# Neural-network predictions for possibly hypothetical materials (not simulated directly)

crystal & space group & system & method & remark & result \\
\hline
1L HfSe2/Zn(0001) interface & - & - & ML-r2SCAN+rVV10 & - & rigid work of separation 0.49 J/m² \\
tetragonal AlCu2Ti2 & P4_2/mnm & neutral missing copper atom, μ_Cu at the Cu-rich limit & ML-r²SCAN & - & formation energy 1.55 eV \\
Cmmm Ta5B6(010) on P63/m Si3N4(10-10) & - & - & ML-r2SCAN+rVV10 with HSE06 band edges & this method failed a lab check & n-type SBH 3.43 eV \\
amorphous SmLaO3 in contact with Si & - & - & ML-r2SCAN with hybrid band edges & a learned potential made the glass; this method failed a lab check; 4f levels left out & conduction-band edge of SmLaO3 above that of Si 1.65 eV \\
triclinic CoLa6Br10 & P-1 & - & ML-r2SCAN+rVV10 & - & effective mass of holes 3.5 m_0 \\
Cu2ZnGeTe4(001)/SnO(001) heterostructure & - & - & ML-r2SCAN+rVV10 with HSE06 band edges & - & valence-band edge of Cu2ZnGeTe4 above that of SnO -0.03 eV \\
interface of In0.5625Ga0.4375As0.6875Sb0.3125 with InAlAs (In fraction 0.5625) (substrate: AlAs0.4375Sb0.5625(001)) & - & - & ML-HSE06 with spin–orbit coupling & this method failed a lab check & valence-band edge of In0.5625Ga0.4375As0.6875Sb0.3125 above that of In0.5625Al0.4375As 0.58 eV \\
Si9Ru7SeS7 & P-1 & Cl on S's site & ML-HSE06 & further charges may be stable & charge-state transition level (+/0) referenced to the VBM 1.29 eV \\
orthorhombic Mo3ZrTe6I2 & Cmcm & - & ML-r2SCAN and r2SCAN+rVV10 & - & high-frequency dielectric constant 12.9 \\
cubic WSI & F-43m & - & an ML model of an optimally tuned hybrid with spin-orbit coupling & - & predicted electronic band gap 1.64 eV \\
hexagonal SnZnLa & P6_3/mmc & neutral missing tin atom, μ_Sn at the Sn-rich limit & ML-r²SCAN & - & formation energy 3.07 eV \\
non-crystalline Se0.74S0.17Zr0.09 & - & - & ML-r²SCAN & a learned potential made the glass & zero-frequency dielectric constant 9.1 \\